Machine-learning estimates, not calculations

Calculations on an Ir(100)/Nb₃Te(110) junction with ML-estimated r2SCAN+rVV10 yield a work of separation of 6.18 J/m2.
With ML-estimated r2SCAN+rVV10, we obtain for F-43m InP(100) on P42/nmc Zn3P2(001) a work of separation of 1.17 J/m2.
With ML-estimated r2SCAN+rVV10, we obtain for a NdPt₂(110)/Cu(110) junction a work of separation of 3.04 J/m2.
Calculations on Pnma SrRuO3(010) on Fm-3m CaO(100) with ML-estimated r2SCAN+rVV10 (remark: this method failed a lab check: work of separation) yield a work of separation of 1.14 J/m2.
Calculations on a PbTe(111)/MoSe₂(0001) junction with ML-estimated r2SCAN+rVV10 yield a work of separation of 0.28 J/m2.
Calculations on a PtSe₂(0001)/tetragonal PbTiO₃(100) junction with ML-estimated r2SCAN+rVV10 (remark: this method failed a lab check: work of separation) yield a work of separation of 0.41 J/m2.
Calculations on R-3m BaNiF6(11-20) on P42/mmc PtS(110) with ML-estimated r2SCAN+rVV10 yield a work of separation of 0.66 J/m2.
Calculations on I41md TaP(001) on Fm-3m Ni(110) with ML-estimated r2SCAN+rVV10 yield a work of separation of 4.87 J/m2.
With ML-estimated r2SCAN+rVV10, we obtain for a LaH₂(111)/NiS(02-21) junction a work of separation of 2.52 J/m2.
Calculations on a TbHg(100)/TiPtGe(100) junction with ML-estimated r2SCAN+rVV10 (remark: this method failed a lab check: work of separation) yield a work of separation of 2.93 J/m2.
With ML-estimated r2SCAN+rVV10, we obtain for Cd(0001) on MoSi₂(001) (remark: this method has passed no lab check, and failed one on pairs that react) a work of separation of 1.46 J/m2.
With ML-estimated r2SCAN+rVV10, we obtain for P21/m Pt6Si5(001) on P-3m1 HfTe2(0001) a work of separation of 0.83 J/m2.
With ML-estimated r2SCAN+rVV10, we obtain for a ScTe(10-10)/V₃B₄(110) junction a work of separation of 1.44 J/m2.
Calculations on a Zr₃Si(110)/ZrGe(110) junction with ML-estimated r2SCAN+rVV10 yield a work of separation of 3.4 J/m2.
With ML-estimated r2SCAN+rVV10, we obtain for Bi(0001) on IrO₂(100) (remark: this method has passed no lab check, and failed one on pairs that react) a work of separation of 1.3 J/m2.
Calculations on a CuTe(001)/hexagonal GaN(10-10) junction with ML-estimated r2SCAN+rVV10 (remark: this method failed a lab check: work of separation) yield a work of separation of 0.39 J/m2.
With ML-estimated r2SCAN+rVV10, we obtain for a TaB₂(10-11)/CsO(010) junction (remark: this method failed a lab check: work of separation) a work of separation of 0.79 J/m2.
Calculations on a V(110)/PbS(111) junction with ML-estimated r2SCAN+rVV10 (remark: this method failed a lab check: work of separation) yield a work of separation of 2.11 J/m2.
Calculations on Cmcm HfTe5(010) on Cmcm ZrTe5(010) with ML-estimated r2SCAN+rVV10 yield a work of separation of 0.32 J/m2.
Calculations on I4/mmm HfH2(112) on Im-3m Ta(100) with ML-estimated r2SCAN+rVV10 yield a work of separation of 3.73 J/m2.
With ML-estimated r2SCAN+rVV10, we obtain for P6/mmm ThNi2(10-10) on Cmcm ZrSi(010) a work of separation of 4.11 J/m2.
With ML-estimated r2SCAN+rVV10, we obtain for an AgBr(111)/InP(111)A junction a work of separation of 1.08 J/m2.
Calculations on an In(110)/Cu₃Ge(001) junction with ML-estimated r2SCAN+rVV10 yield a work of separation of 1.69 J/m2.
With ML-estimated r2SCAN+rVV10, we obtain for P4/nmm ZrSiS(001) on Fm-3m Ag(111) a work of separation of 0.91 J/m2.
Calculations on a HfRu(100)/HoTl(110) junction with ML-estimated r2SCAN+rVV10 yield a work of separation of 3.53 J/m2.
Calculations on an InTe(100)/ZnAl₂Te₄(100) junction with ML-estimated r2SCAN+rVV10 (remark: this method failed a lab check: work of separation) yield a work of separation of 0.23 J/m2.
With ML-estimated r2SCAN+rVV10, we obtain for Hf(0001) on NiSi₂(110) (remark: this method has passed no lab check, and failed one on pairs that react) a work of separation of 4.04 J/m2.
Calculations on Pm-3m TbHg(110) on I4/mmm TiAl3(112) with ML-estimated r2SCAN+rVV10 yield a work of separation of 2.4 J/m2.
Calculations on I4/mcm Ta2B(101) on P-3m1 SrMg2Bi2(10-11) with ML-estimated r2SCAN+rVV10 (remark: this method failed a lab check: work of separation) yield a work of separation of 1.97 J/m2.
Calculations on a PbTi₃O₇(100)/SrN₂O₆(110) junction with ML-estimated r2SCAN+rVV10 yield a work of separation of 0.28 J/m2.
Calculations on a Na₃OCl(100)/monoclinic Al₂O₃(100) junction with ML-estimated r2SCAN+rVV10 yield a work of separation of 0.74 J/m2.
With ML-estimated r2SCAN+rVV10, we obtain for CuZn(110) on Si-terminated Mo₃Si(110) (remark: this method has passed no lab check, and failed one on pairs that react) a work of separation of 2.7 J/m2.